ScCo$_{4}$Al (C2/m)
functional: ML-DFT-r2SCAN
wavelength (dip in reflectance): 478 nm